Formula & Space group & Theory & Modulus of elasticity in shear [GPa] \\
\hline
TiCa2BaF2 & Pmmm, No. 47 & ML-r2SCAN+rVV10 & 23 \\
Pt11IrCo12 & P4/mmm, No. 123 & ML-r²SCAN & 105 \\
Sn4AlGaNa2 & P2_1, No. 4 & ML-r²SCAN & 29 \\
ScCr3Co4O12 & P1 & ML-r²SCAN & 116 \\
MgNi5 & R32, No. 155 & ML-r²SCAN & 78 \\
Mn4ScB4 & P4_2/n, No. 86 & ML-r²SCAN & 132 \\
As16H14CaO8 & C2/c, No. 15 & ML-r2SCAN+rVV10 & 7 \\
Ce2Ba & Fd-3m, No. 227 & ML-r²SCAN & 13 \\